Learned estimates of DFT results for real and hypothetical materials.

LaMg9Ag3 in C2/m, migration of the magnesium vacancy, path: the easiest
functional: ML-r²SCAN on a learned potential's paths
Em: 0.43 eV

KNaSnS3 in P-1, (101)-oriented surface
functional: ML-DFT-r2SCAN
surface energy σ: 0.23 J m-2